Estimates, from a fitted model

For each compound: ML-estimated highest zone-centre phonon frequency [meV]; ML-estimated thermal conductivity κ [W/mK]; ML-estimated volume per atom [Å³]; ML-estimated characteristic Debye temperature [kelvins]
Rb3Mn2I9: 21.6 0.52 40.9 107
Li2SeO3: 105 2.0 11.80 389
CuF4Sr2(ClO2)2: 122 1.3 15.25 279
thallium dilead pentabromide: 17.1 0.36 31.2 115
Fe2.96GeCo0.04 [P63/mmc]: 36.5 13 12.25 382
As2Ba2O5: 98.4 1.9 18.10 271
Rb2PtAs1.92Sb0.08: 36.9 0.8 30.8 153
Sr2Ba2P2O [I4/mmm]: 43.0 1.0 28.2 249
Mn2Bi2O5: 71.0 1.8 14.33 277
Dy3LiBr: 30.1 5.8 27.8 194
DyTl6GaI4O4: 65.5 0.52 28.4 126
Er2CF2: 67.9 4.2 14.50 368
Mn3NiH6S7: 240 2.6 15.36 298
La2Fe(TeO3)4: 96.8 1.3 15.42 285
H3AsO4: 345 2.8 10.58 315
SrMg0.59Zn1.41N2: 69.7 4.5 13.72 485